Machine-learning estimates, not calculations

3C-SiC, B_C-Na_Si pair by ML-predicted HSE06 => pair binding energy (B_C(0) + Na_Si(0) → B_C–Na_Si(0)) 1.91 eV
hexagonal GaN, first-neighbour pair formed by the Be_i defect and Si at a site normally held by Ga by ML-estimated HSE06 => E_B (neutral) -0.2 eV